Provenance: each value below was estimated by a machine-learned model emulating the named method, and none was calculated or measured. Some random noise has been added.

The surrogate HSE06 value of the binding energy (neutral pair relative to its separate neutral parts, positive if bound) for P on the Hf sublattice and one Bi atom in place of a host O atom on neighbouring sites in HfZrO4 (Pc) is 5.6 eV.
For the binding energy (separated minus paired, all defects neutral) of bulk 2H-WS2 containing a vacancy on the W sublattice and P substituting for S as nearest neighbours, surrogate HSE06 yields about 1.1 eV.
The value we adopt for the surrogate HSE06 pair binding strength (energy by which the neutral pair lies below its separate neutral constituents) of C (Fd-3m) containing one H atom in an interstitial position and a single Ni atom replacing C as nearest neighbours is about 3.5 eV.
For substitutional Cr on the W site and Mg on the W sublattice on neighbouring sites in bulk 2H-WS2, the surrogate HSE06 binding energy (separated minus paired, all defects neutral) is 0.9 eV.
The table lists the surrogate HSE06 pair binding energy for zircon, ZrSiO4 containing one C atom in an interstitial position and a single Pd atom replacing Zr as nearest neighbours (remark: all defects neutral) as 3.19 eV.
For an extra Cr atom on the monolayer next to a single Ti adatom in monolayer MoS2, the surrogate HSE06 neutral-state binding energy is about 1.96 eV.
Within surrogate HSE06, the pair binding energy for a vacancy on the Be sublattice in BeO after capturing an extra O atom between lattice sites (remark: all defects neutral) comes to 4.29 eV.
